According to ML-HSE06 on a learned potential's paths, Ca diffusion via vacancies in Ca(VO)2(PO4)2 (Fdd2, no. 43) (ion charge: 2, path: the easiest) has a migration barrier of 3.20 eV.
At the ML-r2SCAN meta-GGA level, Sc3B9Pd4 (P42/nmc, no. 137) shows a shear modulus of 107 GPa.
At the ML-r2SCAN+rVV10 level, amorphous hafnium tellurium zirconium oxide (Te/(Hf+Te+Zr) = 0.15, Zr/(Hf+Te+Zr) = 0.09) (remark: a learned potential made the glass) shows a density of 8.37 g/cm³.
According to ML-r2SCAN meta-GGA, Pt3Sb2(010) (Ibam, no. 72) has an adsorption energy of C by r2SCAN of 3.83 eV.
At the ML-r2SCAN meta-GGA level, CaYAuGa (P4mm, no. 99) shows a plasma frequency of 4.57 eV.
According to ML-r2SCAN+rVV10, the Rh(111)/Sr-terminated orthorhombic perovskite-structured SrSnO3(010) interface (remark: this method failed a lab check) has a work of separation of 1.03 J/m².
At the ML-r2SCAN+rVV10 with HSE06 band edges level, monolayer WS2 on Y(10-10) (remark: this method failed a lab check) shows an electron barrier of 0.64 eV.
According to ML-r2SCAN+rVV10, BL BiOAt (remark: this method failed a lab check) has a work of separation of 0.279 J/m².
According to ML-r2SCAN+rVV10, C8H12YbCl2N6O6 (P-1, no. 2) has a hole mass of 16.6 m_e.
At the ML-r2SCAN+rVV10 level, amorphous Ga33Al27Si23Mg17 oxide (remark: a learned potential made the glass) shows a density of 3.57 g/cm³.
At the ML-r2SCAN with HSE06 band edges level, the ErPt2/c-BN(001) interface (remark: this method failed a lab check; 4f levels left out) shows an electron barrier of 3.85 eV.
At the ML-r2SCAN+rVV10 level, Se16H11Cl2NOS (P-1, no. 2) shows a mean electron effective mass of 1.73 m_e.